Estimates, from a fitted model

Columns: ML-estimated Poisson's ratio ν; ML-estimated melting temperature [kelvins]; ML-estimated characteristic Debye temperature [kelvins]
Nb0.85Ti0.15FeSb is 0.28 1736 380
Fe2GeO is 0.30 1269 340
SrEr2Al2O7 is 0.24 2063 580
Ge0.8Si0.2O is 0.23 1030 360
Ni4Sb10.4Sn1.6 is 0.29 927 240
Al0.48Ga0.52Sb is 0.26 1029 280
SNbV is 0.28 2013 430
Yb3Co0.43Ni1.57 is 0.30 870 170
Ti4NbSiC4 is 0.21 2685 710
CdH4SO6 is 0.33 692 320
Al0.78In0.22N is 0.26 2302 710
Cs7Ba4N45 is 0.33 695 190
CeAlNi4 is 0.31 1493 370
AlZn6GaN4 is 0.29 1302 410
InPtSe is 0.31 1300 240
VCu3 is 0.33 1290 350
TeP2O7 is 0.23 916 350